Estimates, from a fitted model

Columns: ML-estimated bandgap [eV]; ML-estimated polycrystalline shear modulus [GPa]; ML-estimated incompressibility [GPa]
FeGeSbTe₂S₂ is 0.79 17.6 34.5
KTePbO3F is 3.5 15.2 27.3
Cu₀.₁₃Li₀.₈₇Ga₅S₈ is 3.0 23.8 47.8
K₁.₆N₀.₄LiSb is 0.9 10.6 18.9
RbPrLuTaO6 is 4.4 64 122
Sr₂Fe₀.₇₄Co₀.₂₆TeO₆ is 2.6 61 151
Sb₂Te₂.₈₈S₀.₁₂ is 0.33 18.0 35.5
BaSrGe₀.₇₅Si₀.₂₅S₄ is 3.5 18.9 37.2
Cs₁₂Cd₃Hg₂I₂₂ is 3.2 4.79 9.7
Ag₂GeMgS₄ is 2.7 17.3 58
Zr₀.₇Hf₀.₃NI is 1.9 26.9 42.4
Sr₃N₀.₉₂O₀.₀₆Sb₀.₄Bi₀.₆ is 0.9 37.8 50
DyNaSe₂ (P2₁2₁2₁, no. 19) is 3.0 26.0 40.9
Ca₂NdTaGe₄O₁₄ is 4.8 42.9 116
MoSe₁.₉Te₀.₁ is 1.4 33.9 47.5
BaTiS₂ is 0.72 32.2 58